## Rh(111) on CaF2(110) (fluorite structure)
ML-r2SCAN+rVV10 with HSE06 band edges results
Schottky barrier Φn: 4.8 eV

## GaAl4P5 (Imm2), Ga-site vanadium
ML-r2SCAN with HSE06 band edges results
remark: further charges may be stable
E(1−/0) - E_VBM: 2.0 eV

## Cu2TeSe2(010) surface (C2/m)
ML-DFT (r2SCAN) results
work function: 5.0 eV

## bilayer BaSb2F12
ML-r2SCAN+rVV10 results
remark: this method failed a lab check
interfacial work of separation: 0.28 J/m^2

## amorphous Ga45Nb32Te23 oxide
ML-DFT (r2SCAN) results
remark: a learned potential made the glass
dielectric constant κ (static): 16

## Ti3B4(001)/Ba2SnO4(001)
ML-r2SCAN+rVV10 results
remark: this method failed a lab check
separation work: 1.1 J/m^2

## Cd2TeS (I-42d), V_Cd center
ML-r2SCAN+rVV10 with HSE06 band edges results
remark: further charges may be stable
E(1−/0) - E_VBM: 0.7 eV

## interface of GaAs1−xPx (x = 0.125) with Al0.1875Ga0.8125As0.75P0.25, coherently strained to (001)-oriented GaAs
ML-HSE06 with spin–orbit coupling results
remark: this method failed a lab check
ΔEv (GaAs0.875P0.125 relative to Al0.1875Ga0.8125As0.75P0.25): 0.1 eV

## Ge–Y–Ti–O–N glass (18.5 at.% Ge, 17.3 at.% Y, 2.7 at.% Ti, 48 at.% O and 13.5 at.% N)
ML-hybrid DFT (HSE06) results
remark: a learned potential made the glass
estimated bandgap energy with band tails included: 3.8 eV

## AsSbTeSe glass (atomic ratio As:Sb:Te:Se = 12:12:5:71)
an ML model of a learned potential results
ρ_mass: 4.6 g cm⁻³

## YBe2(211) surface (I4/mmm)
ML-DFT (PBEsol) results
work function: 3.2 eV

## Cs2AlOHF5 (P2)
ML-hybrid DFT (HSE06) results
estimated Eg: 7.0 eV

## GaSbO4 (Cmmm)
ML-DFT (r2SCAN) results
low-frequency dielectric constant: 12

## K6Br5F (C2/m)
ML-r2SCAN+rVV10 results
remark: without LO-TO splitting
highest-frequency Γ mode without LO–TO splitting: 201 1/cm

## MnMoCl6 (C2/m)
ML-r2SCAN+U+rVV10 results
hole effective mass: 2.6 m_e

## FePdF4 (I4/mcm)
ML-DFT (r2SCAN) results
bulk modulus B0: 102 GPa